ML-r2SCAN+rVV10 gives tetragonal Cu2HgGeS4(001) with a B2 TbZn(100) overlayer an interface dipole of -1.86 eV.

ML-r2SCAN+rVV10 gives orthorhombic Si2CN4(100) with a cubic ZnSe(110) overlayer an interface dipole of -0.45 eV.

ML-r2SCAN+rVV10 predicts that tetragonal PtS(101) with a cubic K2O(111) overlayer has an interface dipole of -3.05 eV.

ML-r2SCAN+rVV10 predicts that orthorhombic CaSnO3(010) with a tetragonal LaOF(101) overlayer has an interface dipole of -0.37 eV.

ML-r2SCAN+rVV10 gives Cmcm ZrTe5(010) on P-3m1 La2O2S(0001) an interface dipole of 0.09 eV.

ML-r2SCAN+rVV10 gives P4/nmm LaOCl(001) on I4/mmm Ba2ZrS4(101), fit 2 an interface dipole of 0.50 eV.

ML-r2SCAN+rVV10 gives cubic Cs2TeCl6(100) with a sulvanite-type Cu3VSe4(100) overlayer an interface dipole of 0.85 eV.

ML-r2SCAN+rVV10 predicts that cubic Cs2SnCl6(111) with a cubic SrCl2(110) overlayer has an interface dipole of 0.51 eV.

ML-r2SCAN+rVV10 gives CdGa2O4(100) [Fd-3m] with a tetragonal TeO2(100) overlayer an interface dipole of -1.14 eV.

ML-r2SCAN+rVV10 gives hexagonal ZnO(11-20) with a trigonal PtS2(0001) overlayer an interface dipole of -0.43 eV.

ML-r2SCAN+rVV10 predicts that Fm-3m NaF(100) on Pmn21 Cu3AsS4(110) has an interface dipole of -0.65 eV.

ML-r2SCAN+rVV10 gives cubic RbH(110) with an orthorhombic Cu3Sn(100) overlayer, coincidence cell 2 an interface dipole of 3.44 eV.

ML-r2SCAN+rVV10 gives Pm-3m K3AuO(110) on Pm-3m BaSnO3(100) an interface dipole of -3.35 eV.

ML-r2SCAN+rVV10 gives orthorhombic ScAlN2(010) [wurtzite (10-10)] with an anti-K2NiF4-type Ca4Bi2O(001) overlayer an interface dipole of 1.41 eV.

ML-r2SCAN+rVV10 predicts that CrVO4-type InVO4(112) with a cubic PbSe(111) overlayer has an interface dipole of -1.32 eV.

ML-r2SCAN+rVV10 gives ferroelectric orthorhombic HfO2(110) with a wurtz-stannite AgCd2GaS4(010) overlayer an interface dipole of 1.25 eV.

ML-r2SCAN+rVV10 predicts that I4/mmm Sr4P2O(001) on Cmcm NaAlF4(010) has an interface dipole of 0.96 eV.

ML-r2SCAN+rVV10 predicts that zircon-type HfSiO4(100) with a trigonal HfS2(0001) overlayer has an interface dipole of -0.18 eV.

ML-r2SCAN+rVV10 predicts that tetragonal Zn3P2(001) with a cubic CaF2(110) overlayer has an interface dipole of -1.78 eV.

ML-r2SCAN+rVV10 gives cubic Ca3SnO(100) with an orthorhombic ScGe2(021) overlayer, coincidence cell 2 an interface dipole of 2.40 eV.

ML-r2SCAN+rVV10 gives Fm-3m SrO(100) on Fm-3m LaN(100), fit 2 an interface dipole of -0.85 eV.

ML-r2SCAN+rVV10 predicts that Im-3m Cr(100) on F-43m ZnS(100), fit 2 has an interface dipole of -1.80 eV.

ML-r2SCAN+rVV10 predicts that t-HfO2(001) with an orthorhombic Ag3Sn(001) overlayer has an interface dipole of -0.03 eV.

ML-r2SCAN+rVV10 predicts that monoclinic La2Si2O7(001) with a monoclinic Nb2O5(001) overlayer has an interface dipole of 0.95 eV.

ML-r2SCAN+rVV10 predicts that I-42d ZnSiAs2(101) on Pnna GeAsSe(001), fit 2 has an interface dipole of 0.18 eV.

ML-r2SCAN+rVV10 gives cubic Bi4Si3O12(100) with a cubic Lu2Ti2O7(100) overlayer an interface dipole of -0.17 eV.

ML-r2SCAN+rVV10 predicts that orthorhombic FeSe2(010) with a cubic MgAg(100) overlayer has an interface dipole of -1.28 eV.

ML-r2SCAN+rVV10 gives cubic Ge(110) with a rhombohedral CaPtF6(01-12) overlayer, coincidence cell 2 an interface dipole of 0.83 eV.

ML-r2SCAN+rVV10 predicts that zircon-type YVO4(110) with a D0a Cu3Al(001) overlayer has an interface dipole of -0.10 eV.

ML-r2SCAN+rVV10 gives P-3m1 Ag2F(01-11) on P63mc AlN(10-10), fit 3 an interface dipole of -0.26 eV.

ML-r2SCAN+rVV10 gives tetragonal ZnCN2(110) with a cubic SrF2(111) overlayer an interface dipole of -1.01 eV.

ML-r2SCAN+rVV10 gives t-ZrO2(001) with a cubic Cu3TaS4(100) overlayer an interface dipole of -0.16 eV.